<!-- Gd2Sn2Se7 ML-estimated Knoop hardness: 5.3 GPa -->
% Li0.25Cs0.75OH: ML-estimated hardness = 2.8 GPa